Estimated by a model fitted to DFT

* VB2(10-11) on MoP(0001): surrogate r2SCAN+rVV10 work of separation 5.28 J/m²
* Ac(111) on cubic CdS(110): surrogate r2SCAN+rVV10 (remark: this method failed a lab check: work of separation) work of separation 1.78 J/m²
* MgB2(0001) on hexagonal YSi2(10-11): surrogate r2SCAN+rVV10 work of separation 3.07 J/m²
* YPt2(110) on PtO2(010): surrogate r2SCAN+rVV10 (remark: this method failed a lab check: work of separation) work of separation 4.81 J/m²